Formula & Space group & Case & Method & Ionization energy [eV] \\
\hline
Mg8ZnN6 & No. 193 & (10-10)-oriented surface, from the bulk band edges & ML-HSE & 4.64 \\
CdZn2Se3 & No. 9 & (010)-oriented surface, from the bulk band edges & ML-HSE & 6.25 \\